| Crystal | Space group | Case | Method | Remark | Result |
|---|---|---|---|---|---|
| cubic ScNiRuIn | F-43m, #216 | - | ML-r²SCAN | - | bulk modulus (K) 149 GPa |
| CoAl(110)/Zr-ended CaZrO3(010) interface | - | - | ML-r2SCAN+rVV10 | this method failed a lab check | adhesion work (no more than twice the surface energy of the metal) 1.5 J/m^2 |
| triclinic MgNi2TeO6 | P1, #1 | - | ML-r2SCAN+U | - | site magnetic moment (max.) 1.7 μB |
| tetragonal MgMnPrO4 | P4122, #91 | - | ML-r2SCAN+U and HSE06 | - | longitudinal piezoelectric e constant maximised over direction 0.1 C/m2 |
| trigonal Ba3TeS2 | P-3m1, #164 | - | ML-r2SCAN+SOC | - | k-linear spin-splitting coefficient of the valence band 0.000 eV Å |
| monoclinic C4H8BNaO4 | C2/c, #15 | - | ML-r²SCAN | - | Eg (r2SCAN, no SOC) 5.1 eV |
| MgBr2(0001)/MgGeP2(001) heterojunction, coincidence cell 2 | - | - | ML-r2SCAN+rVV10 with HSE06 band edges | - | conduction band offset (MgBr2 relative to MgGeP2) 0.9 eV |
| cubic Y2TiZn2InAg2 | F-43m, #216 | - | ML-r²SCAN | - | cell volume per atom 20 A^3/atom |
| monoclinic ScSb3O9 | C2/c, #15 | - | ML-r²SCAN | - | Eg (r2SCAN, no SOC) 2.2 eV |
| orthorhombic SrCa4Ga4Ge2Te7 | Ima2, #46 | - | ML-r2SCAN+rVV10 and r2SCAN | - | ⟨ħω_LO⟩ 20 meV |
| triclinic KGaGe2F8 | P-1, #2 | - | ML-r2SCAN+SOC | - | r2SCAN+SOC band gap 4.6 eV |
| monoclinic Ba5SrS6 | C2/m, #12 | T = 300 K | ML-r2SCAN+rVV10 | - | lattice thermal conductivity κl in the c direction 5 W m⁻¹ K⁻¹ |
| monoclinic Sr3Mg2Ag2N4 | P21/c, #14 | Fe-on-Mg substitution, at the chemical potential limit most favorable to the defect | ML-r2SCAN with HSE06 band edges | further charges may be stable | charge-state +1 formation energy (EF at the VB maximum) 0.0 eV |
| orthorhombic HfPd6Zn | Pmmn, #59 | - | ML-r²SCAN | - | density of states at the Fermi level 0.43 per eV per atom |
| MgZn2TeO6 | C2/c | - | ML-r²SCAN | - | transverse sound velocity 3.1 km/s |
| tetragonal Ba2CuSi2O7 | P-421m, #113 | - | ML-r²SCAN | - | Debye temperature from the mean phonon frequency 761 K |
| hexagonal Cs2K3NaSbP | P-6, #174 | - | ML-r2SCAN+rVV10 | - | hole effective mass mh* in the (001) plane 2.6 mₑ |
| Sr2FeO3Br | P4/nmm | - | ML-r2SCAN+U+rVV10 shifted to the HSE06 gap | - | index of refraction at 589 nm for light polarized perpendicular to the c-axis 2.0 |
| cubic Fr2RbYbF6 | Fm-3m, #225 | - | ML-r2SCAN shifted to the HSE06 gap | - | direct-transition absorption onset at α = 1 × 10⁴ cm⁻¹ 8.3 eV |
| trigonal Ba3Hf2ZrO9 | P-3m1, #164 | - | ML-r²SCAN | - | pressure coefficient of the band gap dE_g/dP 15 meV/GPa |
| orthorhombic ZnNi3O4 | Ama2, #40 | - | ML-r2SCAN+U | - | elastic constant C11 330 GPa |
| CoAl2CO6 | R3 | - | ML-r2SCAN+U | - | logarithmic volume derivative of the magnetic moment 0.0 |
| orthorhombic Mg2BaO3 | Immm, #71 | - | ML-r2SCAN+U | - | elastic constant C12 71 GPa |
| NaRh3 | P4/mmm | - | ML-r2SCAN+rVV10 | - | total density of states (TDOS) at EF 1.1 per eV per atom |